{"formula": "CdZn3Te4", "sg": "P-43m", "case": "indium-on-zinc substitution, growth conditions most conducive to defect formation", "xc": "ML-r²SCAN+rVV10 with HSE06 band edges", "remark": "further charges may be stable", "formation energy (E_F = E_g/2) [eV]": 0.28}
{"formula": "F-43m CuI(110) with a Fm-3m Au(100) overlayer", "xc": "ML-r²SCAN+rVV10", "remark": "this method failed a lab check", "ideal work of separation [J m-2]": 0.85}
{"formula": "In3CuO6", "sg": "P-1", "xc": "ML-r²SCAN", "B_0 [GPa]": 165}
{"formula": "Li2Ni3(As2O7)2", "sg": "I41/amd", "xc": "ML-r²SCAN+U", "shear modulus [GPa]": 60}
{"formula": "Cd3(AsO4)2", "sg": "P2_1/c", "case": "nitrogen-on-oxygen substitution", "xc": "ML-HSE06", "remark": "further charges may be stable", "(0/1−) defect level above the top of the valence band [eV]": 2.07}
{"formula": "K2TeS2F4", "sg": "I4/m", "xc": "ML-HSE06", "estimated E_gap [eV]": 3.15}
{"formula": "junction between SiGe (40.625% Ge) and Ge on a (001) Si0.75Ge0.25 substrate", "xc": "ML-HSE06+SOC", "remark": "this method failed a lab check", "electron barrier from Si0.59375Ge0.40625 into Ge [eV]": 0.25}
{"formula": "a-Se-Te-Sb (33 at.% Te and 9 at.% Sb, balance Se)", "xc": "ML-r²SCAN with HSE06's shift", "remark": "a learned potential made the glass; this method failed a lab check", "estimated Tauc optical gap [eV]": 0.85}